# ML estimates (not simulated directly)

triclinic Na$_2$AgPSe$_2$S$_2$ (space group P-1) was studied in ML-r2SCAN meta-GGA, where its average LTC at 300 K excluding isotope scattering, from r2SCAN Boltzmann transport calculations equals 0.45 W/m-K.
Within ML-r2SCAN+rVV10, rhombohedral Fe$_3$RuS$_8$ (space group R-3) (temperature: 300) is found to have an average LTC at 300 K excluding isotope scattering, from r2SCAN Boltzmann transport calculations of 37 W/m-K.
rhombohedral Sr$_6$MgSn(BO$_3$)$_6$ (space group R-3) was studied in ML-r2SCAN meta-GGA, where its average LTC at 300 K excluding isotope scattering, from r2SCAN Boltzmann transport calculations equals 2.22 W/m-K.
Within ML-r2SCAN meta-GGA, TbPO4 (space group I41/amd) is found to have an average LTC at 300 K excluding isotope scattering, from r2SCAN Boltzmann transport calculations of 16.2 W/m-K.
Within ML-r2SCAN+rVV10, Sr5Ge2AsP5 (space group I-42d) is found to have an average LTC at 300 K excluding isotope scattering, from r2SCAN Boltzmann transport calculations of 1.59 W/m-K.
cubic Cr$_3$WN$_8$ (space group P2$_1$3) (at 300 kelvin) was studied in ML-r2SCAN meta-GGA, where its κ$_{lat}$ without phonon-isotope scattering equals 26.9 W/m-K.
orthorhombic Ac$_2$CuSbTe$_5$ (space group Pnma) (at 300 kelvin) was studied in ML-r2SCAN+rVV10, where its κ$_{lat}$ without phonon-isotope scattering equals 0.65 W/m-K.
tetragonal SiI$_4$ (space group I-42m) (at 300 kelvin) was studied in ML-r2SCAN+rVV10, where its κ$_{lat}$ without phonon-isotope scattering equals 0.42 W/m-K.
RaSrZnP2 (space group Cmc21) was studied in ML-r2SCAN+rVV10, where its average LTC at 300 K excluding isotope scattering, from r2SCAN Boltzmann transport calculations equals 1.80 W/m-K.
ZnCoAlO4 (space group Imma) was studied in ML-r2SCAN meta-GGA, where its average LTC at 300 K excluding isotope scattering, from r2SCAN Boltzmann transport calculations equals 43 W/m-K.
orthorhombic BaSr$_3$Si$_2$ (space group Pmc2$_1$) (at 300 kelvin) was studied in ML-r2SCAN meta-GGA, where its κ$_{lat}$ without phonon-isotope scattering equals 1.08 W/m-K.
monoclinic Sc$_4$Al$_8$Ge$_3$O$_{24}$ (space group P2$_1$) (at 300 kelvin) was studied in ML-r2SCAN meta-GGA, where its κ$_{lat}$ without phonon-isotope scattering equals 7.2 W/m-K.
Within ML-r2SCAN meta-GGA, Pr2SiO4(GeO3) (space group P-1) (at 300 K) is found to have a κ$_{lat}$ without phonon-isotope scattering of 2.55 W/m-K.
orthorhombic BaFeRhO$_4$ (space group Imma) (at 300 kelvin) was studied in ML-r2SCAN+U, where its κ$_{lat}$ without phonon-isotope scattering equals 5.7 W/m-K.
monoclinic Sn$_2$VO$_4$F (space group P2$_1$/c) (at 300 kelvin) was studied in ML-r2SCAN+rVV10, where its κ$_{lat}$ without phonon-isotope scattering equals 1.97 W/m-K.
monoclinic MgCd$_2$Se$_3$ (space group Cc) (temperature: 300) was studied in ML-r2SCAN+rVV10, where its average LTC at 300 K excluding isotope scattering, from r2SCAN Boltzmann transport calculations equals 3.9 W/m-K.
Within ML-r2SCAN meta-GGA, triclinic CH$_4$O$_7$P$_2$Pu (space group P-1) (at 300 kelvin) is found to have a κ$_{lat}$ without phonon-isotope scattering of 2.43 W/m-K.
Within ML-r2SCAN meta-GGA, edenharterite (TlPbAs$_3$S$_6$) (at 300 kelvin) is found to have a κ$_{lat}$ without phonon-isotope scattering of 0.36 W/m-K.
DyCuO2 (space group P63/mmc) was studied in ML-r2SCAN meta-GGA, where its average LTC at 300 K excluding isotope scattering, from r2SCAN Boltzmann transport calculations equals 19.9 W/m-K.
Zn2YSbS6 (space group Pccm) (at 300 K) was studied in ML-r2SCAN meta-GGA, where its κ$_{lat}$ without phonon-isotope scattering equals 2.28 W/m-K.
triclinic CsBe$_2$P$_3$O$_{10}$ (space group P-1) (at 300 kelvin) was studied in ML-r2SCAN meta-GGA, where its κ$_{lat}$ without phonon-isotope scattering equals 2.23 W/m-K.
Zn3Se4S2 (space group P-31m) (at 300 K) was studied in ML-r2SCAN+rVV10, where its κ$_{lat}$ without phonon-isotope scattering equals 1.34 W/m-K.
Within ML-r2SCAN meta-GGA, Al3SbO3 (space group I213) (at 300 K) is found to have a κ$_{lat}$ without phonon-isotope scattering of 4.9 W/m-K.
trigonal ScTiSbO$_6$ (space group P312) (at 300 kelvin) was studied in ML-r2SCAN meta-GGA, where its κ$_{lat}$ without phonon-isotope scattering equals 8.7 W/m-K.